Approximate values: calculated results with some random noise added.

The vacancy formation energy for Ga migration by the vacancy mechanism in Cu (Fm-3m, fcc, on Cu's site, paired with a vacancy of Cu), according to approximate r2SCAN, is 1.78 eV.
We consider vacancy-assisted diffusion of substitutional Al on Ag sites in Ag (silver) (Fm$\bar{3}$m, fcc), for which the approximate r2SCAN vacancy formation energy is 1.09 eV.
The approximate r2SCAN prediction for the vacancy formation energy of vacancy-assisted diffusion of substitutional Ge on Al sites in Al (aluminum) (Fm$\bar{3}$m, fcc) is 0.90 eV.
Method: approximate r2SCAN; property: vacancy formation energy; structure: vacancy-assisted diffusion of substitutional Ni on Ti sites in Ti (titanium) (P6$_3$/mmc, hcp); value: about 2.3 eV.
